Predictions of a model fitted to DFT for known or invented materials (not calculations).

When a (2 0 1)-oriented surface of Cu2Zr2Mg in P4/mbm is calculated with ML-r2SCAN, the work function is 3.9 eV.

When ordered ZrSn0.125Si0.875 in P-1 is calculated with ML-r2SCAN, the formation energy is -0.9 eV per atom.

When Ag4Bi3Br2O3 in Cmm2 is calculated with ML-r2SCAN+rVV10, the plasma frequency is 2.2 eV.

We ran ML-r2SCAN on GeAs2O7 in P2_1/c and found that its electron effective mass is 0.5 electron masses.

We ran ML-HSE06 on Cu2Na2Te3 in C2/c and found that its formation energy is -0.5 eV per atom.

We ran ML-r2SCAN+rVV10 on Pd3H5N2NaO4S in P2_1/c and found that its electron effective mass is 1.4 electron masses.

When PdP3O9 in C2/c is calculated with ML-r2SCAN, the electron effective mass is 9 electron masses.

We ran ML-r2SCAN with HSE06 band edges on Cr3Ga on CdS(0001) (remark: this method failed a lab check) and found that its electron barrier is 0.0 eV.

We ran ML-HSE06 on amorphous Sb71Sc22Ta7 oxynitride with 37% N (remark: a learned potential made the glass) and found that its predicted gap with tail states is 2.7 eV.

When Co5CuNi3BPd in P-6m2 is calculated with ML-r2SCAN, the formation energy is 0.0 eV per atom.

We ran ML-r2SCAN on Al2BiSF7 in P4_1 and found that its electronic permittivity is 2.9.

When R-3m Bi2Se3(0001) on P3121 SiO2(10-11) is calculated with ML-r2SCAN+rVV10 with HSE06 band edges, the valence offset (film less substrate) is 3.6 eV.

When LaNa3S3 in R-3 is calculated with ML-r2SCAN, the hole mass is 2.8 m_e.

We ran an ML model of the study of a defect (r2SCAN+rVV10, against HSE06's band edges) on a Sb dopant on a Se site (SbSe) in GaPtSe3 in P-3m1 (remark: further charges may be stable) and found that its defect's formation energy in mid-gap, under the growth that favours it is 0.9 eV.

When a (0001)-oriented surface of Sn3AgLa2 in P6/mmm is calculated with ML-r2SCAN, the surface energy is 0.9 J/m².

When the dilute limit of Y doping in Cu is calculated with ML-r2SCAN, the heat of solution from its element is 1.1 eV.

We ran ML-r2SCAN on YTe/AlN (0001) and found that its interface energy is 1.3 J/m².

We ran ML-PBEsol on a (0 0 1)-oriented surface of Si2B in Cmcm and found that its surface energy is 1.5 J/m².

When Ag2Pd8Fe in C2/m is calculated with ML-r2SCAN, from the Fermi surface, the mean plasma frequency is 4.3 eV.

We ran ML-r2SCAN+rVV10 with HSE06 band edges on P63/mmc La(0001) on P63mc AlN(0001)A (remark: this method failed a lab check) and found that its electron barrier is 2.8 eV.

We ran an ML model of a dielectric-dependent hybrid with spin–orbit coupling on β-Al0.75Ga1.25O3/β-AlIn0.5Ga0.5O3 on β-AlIn0.5Ga0.5O3(−201) (remark: this method failed a lab check) and found that its hole barrier from the first layer into the second is -0.2 eV.

When WSn2Ti2SeS14 in P-1 is calculated with ML-r2SCAN+rVV10, the shear modulus is 15 GPa.

When amorphous Sc-Al-O-N (cation ratio Sc:Al = 68:32, N/(N+O) = 0.47) is calculated with ML-r2SCAN+rVV10 (remark: a learned potential made the glass), the density is 3.6 g/cm³.

We ran ML-r2SCAN+rVV10 on 2L-CaCl2(H2O)2 (remark: this method failed a lab check) and found that its work of separation is 0.41 J/m².